Task: estimate the ML-DFT (r2SCAN) result for the interface between ditungsten boride and gallium nitride (10-10).
Answer: interface energy 2.55 J/m²

Q: What does ML-DFT (r2SCAN) give for the interface between MoRh$_3$ and β-Ga$_2$O$_3$(-201)?
A: The interface energy is 2.20 J/m².

Task: estimate the ML-DFT (r2SCAN) result for the interface between ScIr and zinc sulfide (001).
Answer: interface energy 0.10 J/m²

Q: What does ML-DFT (r2SCAN) give for the interface between PdCoO$_2$ and SiGe(100)?
A: The interface energy is -3.92 J/m².

Task: estimate the ML-DFT (r2SCAN) result for the interface between IrGe and cadmium telluride (110).
Answer: interface energy 1.01 J/m²

Q: What does ML-DFT (r2SCAN) give for the interface between titanium diantimonide and boron arsenide (001)?
A: The interface energy is 0.98 J/m².

Q: What does ML-DFT (r2SCAN) give for the interface between trimolybdenum phosphide and 6H-SiC(0001)?
A: The interface energy is 1.96 J/m².

Task: estimate the ML-DFT (r2SCAN) result for Zr2Ni on InP(110).
Answer: interface energy -1.13 J/m²